Estimates, from a fitted model

Table. ML-estimated linear thermal expansion coefficient [10⁻⁶/K].
P4N5 is 8.3
Mg11V6O26 is 10.7
CaSeO3 is 18.2
Rh0.73Ir0.27 is 7.8
Al2Si is 14.5
Zr2In0.92Bi0.08S is 10.6
Dy0.1Ho0.9PO4 (space group I4_1/amd, #141) is 6.0
Mn0.97Mg0.02Ba0.0095Sr0.0005SiO3 is 9.8
Cd0.08Pb0.92 is 27.4
Ti3Ge0.99Si0.01 is 10.7
Fe3.32Ge0.68N0.95 is 14.2
ZrC0.24Si0.72 (space group Fm-3m, #225) is 8.5
Dy2Hf2Se7 is 10.8
LuAl13 is 17.6
Ca0.23La1.77NiO4 is 12.6
Zr0.6Ta0.4B2 is 5.7